A fitted model's guesses.

Compound	Symmetry	System	Theory	Remark	Result
rhombohedral PdMgO2	R-3m, no. 166	(Mg_Pd + Pd_Mg) defect complex, charge: 0	ML-r2SCAN+U	-	energy to exchange two nearby atoms 1.0 eV
amorphous titanium lanthanum silicon oxide (La/(Ti+La+Si) = 0.3, Si/(Ti+La+Si) = 0.25)	-	-	ML-r2SCAN meta-GGA	a learned potential made the glass	static dielectric constant 19
orthorhombic CdTmCsSe3	Cmcm, no. 63	-	ML-r2SCAN and r2SCAN+rVV10	-	static dielectric constant 11
ZnHfSb2O8	P4/nmm	-	ML-r2SCAN meta-GGA	-	bulk modulus 204 GPa
monoclinic Au2Pd3Mg2	C2/m, no. 12	-	ML-r2SCAN meta-GGA	-	predicted band gap 0.0 eV
tetragonal Rh2Ag3Zn5(2 0 1) surface	P4/mmm, no. 123	-	ML-r2SCAN+rVV10	-	work function 4.6 eV
orthorhombic HgLu2Se4	Imma, no. 74	-	ML-r2SCAN meta-GGA	-	electronic permittivity by r2SCAN 7.8
cubic Ca(100) on Ruddlesden-Popper Ca3Ti2O7(100), lattice match 2	-	-	ML-r2SCAN+rVV10 with HSE06 band edges	this method failed a lab check	electron barrier 0.2 eV